Machine-learning estimates for known or invented materials:

When BaMg3Sc2O7 (I-42m) is calculated with ML-r²SCAN+U (remark: without LO-TO splitting), the highest Γ-point phonon frequency is 670 cm⁻¹.
We ran an ML model of a dielectric-dependent hybrid+SOC on the LaGaO3/PbSnO3 heterojunction, pseudomorphic on NaSbO3(001) (remark: this method failed a lab check) and found that its conduction band offset ΔEc (positive if lower in LaGaO3) is -1.9 eV.
We ran ML-r²SCAN on the (120) surface of Cs2AgPdO4 (Amm2) and found that its surface energy per unit area is 0.3 J/m².
We ran ML-r²SCAN+rVV10 with HSE06 band edges on a TaN(100) contact to single-layer ZrSe2 (remark: this method failed a lab check) and found that its n-type barrier height is 0.2 eV.
We ran ML-HSE on Sm on Sn's site in Mg2SnSiAs4 (I-4) (remark: further charges may be stable; 4f levels left out) and found that its transition level ε(0/-) measured from the VBM is 0.2 eV.
We ran ML-r²SCAN with HSE06 band edges on YAu/AlGaN2(10-10) (remark: this method failed a lab check) and found that its n-type barrier height is 1.8 eV.
We ran ML-r²SCAN+rVV10 with HSE06 band edges on a film of hexagonal WSe2(0001) on cubic KCl(110) and found that its valence band offset ΔEv (positive if lower in KCl) is 2.2 eV.
When CeNa2Te4U (P2/m, monoclinic) is calculated with ML-r²SCAN and r²SCAN+rVV10, the high-frequency dielectric constant is 7.3.
We ran ML-r²SCAN+rVV10 on BaCl5Ga2I2Mg (C2/c, monoclinic) and found that its hole effective mass mh* is 4 m_e.
When P/Ge site exchange in Ge3K4Na2O24P6 (P63, hexagonal) (charge: 0) is calculated with ML-r²SCAN, the energy cost of swapping two nearby atoms is 1.8 eV.
When a Ga2MgN4Si(211) slab (Pmn21, orthorhombic) is calculated with ML-RPBE, the Ead of N using RPBE is 1.6 eV.
When Au2Cu2Se7 (P-1, triclinic) is calculated with ML-r²SCAN+rVV10, the me* is 0.5 m_e.